Learned estimates of DFT results for possibly hypothetical materials:

When BaTa3Si2Ge3Ir12Au in I4mm is calculated with ML-r²SCAN, the imaginary part of the dielectric constant due to interband transitions at 1.25 eV is 23.
When ScLiRhSi in F-43m is calculated with ML-r²SCAN, the imaginary part of the dielectric constant due to interband transitions at 1.25 eV is 9.
When Lu6Ti3Bi3Pd3Rh8 in Cmmm is calculated with ML-r²SCAN, the imaginary part of the dielectric constant due to interband transitions at 1.25 eV is 28.
We ran ML-r²SCAN on the V-Ni-Au compound V2NiAu in P4/mmm, no. 123 and found that its imaginary part of the dielectric constant due to interband transitions at 1.25 eV is 31.